In place of calculations or measurements, all entries below give a machine-learned model's estimate of what the named method would yield. Some random noise has been added.

At the ML-r2SCAN level, the relaxed separation work (lower of the values for leaving the impurity on the film or on the substrate) for TiN(001)/Pd2Si(11-21) (Fe2P structure) with 7.5 atoms of Cl per square nanometre between film and substrate (remark: not checked against measurements) is 0.55 J/m2.
With ML-r2SCAN+rVV10, the film-substrate work of separation (including relaxation, with the impurity remaining on the surface where it is more stable) for the Ru(0001)/PbO(001) (litharge structure) stack with O impurities at 5.3e14 cm⁻² between the layers (remark: this method failed a lab check: a work of adhesion's change between two substrates) is 0.71 J/m2.
Evaluating the interfacial work of separation for Co-ended CoSi(111) (FeSi structure) coated with Au(111), with 0.62 ML of C at the boundary (remark: not checked against measurements) with ML-r2SCAN gives 0.9 J/m².
Property: relaxed work of separation; system: the TiAl(101)/polar orthorhombic hafnia-type HfO2(110) boundary decorated with a sheet density of 8.2e14 C atoms per cm² (remark: this method failed a lab check: a work of adhesion's change between two substrates); ML-r2SCAN+rVV10 value: 1.9 J/m2.
For substitutional As at the interface of HfN on SiGe(110) (remark: an idealized interface), we find the ML-r2SCAN dopant segregation energy (best interface site relative to the semiconductor interior, negative if the interface is preferred) to be about -1.58 eV.
With the ML-r2SCAN functional, the bulk-to-interface transfer energy (dopant energy at the best interface site minus that in the semiconductor) for the H interstitial located at the Si(111)/TiNi3 boundary (remark: an idealized interface) works out to about -1.2 eV.
Q: What is the ML-HSE06 binding energy (separated minus paired, all defects neutral) for a defect pair in silicon with an interstitial Cu atom next to the Hf interstitial? A: 0.8 eV.
Modelling a pair of adjacent defects in WSe2 (P63/mmc) comprising one S atom in place of a host Se atom and the S_Se substitutional defect with ML-HSE06, one finds that the neutral-pair binding energy is 0.0 eV.
With exchange and correlation described by ML-r2SCAN, the segregation energy (dopant energy at the best interface site minus that inside the semiconductor) for the La/Si(110) heterointerface hosting interstitial S (remark: an idealized interface) is about -4.4 eV.
The segregation energy (best interface site versus semiconductor bulk, negative values favour pile-up) obtained with ML-r2SCAN for the Bi-on-Ge substitution placed at the PdSi-on-Ge(111) interface (remark: an idealized interface) is about -1.40 eV.
The ML-r2SCAN result for the relaxed separation energy per unit area of Re(0001) bonded to rutile-type TiO2(101) with Al at a coverage of 0.60 ML in between (remark: not checked against measurements) is 1.85 J/m2.
If ML-HSE06 is used for SiGe with an extra Ag atom between lattice sites sitting right next to interstitial Al, the resulting pairing energy (isolated neutral defects minus neutral pair, positive if bound) is about 0.5 eV.
For the neutral complex binding energy for substitutional Cl adjacent to substitutional Sn on the Si site in silicon, the ML-HSE06 value is 1.03 eV.
The relaxed work of adhesion obtained with ML-r2SCAN+rVV10 for Cu(111) on Pd2Si(0001) (Fe2P structure) with O at a dose of 9.7e14 cm^-2 where the two meet (remark: this method has passed no lab check, and failed one on pairs that react) is 2.0 J/m2.
The ML-r2SCAN prediction for the relaxed separation work (lower of the values for leaving the impurity on the film or on the substrate) of Au(001) on aluminium diboride-type ScB2(10-11) with an amount of Cl equivalent to 0.50 ML trapped beneath the film (remark: not checked against measurements) is about 0.5 J/m².
The short answer is that the ML-r2SCAN+rVV10 relaxed work of separation (impurity left on the energetically preferred surface) for a film of Bi(0001) on ZrO2(001) (baddeleyite structure) with O at 13.0 atoms per nm² at the interface (remark: this method failed a lab check: a work of adhesion's change between two substrates) is 0.3 J/m².
According to ML-r2SCAN, the solute segregation energy (energy with the dopant at its preferred interface site less that with it in the semiconductor) for Zr at an interstitial site in the interfacial region of Ta3Sn/Si(111) (remark: an idealized interface) equals -2.3 eV.
For one Zn atom in place of a host Ge atom at the Ge(001) face beneath a layer of Au (remark: an idealized interface), ML-r2SCAN gives the dopant segregation energy (best interface site relative to the semiconductor interior, negative if the interface is preferred) as about 0.0 eV.
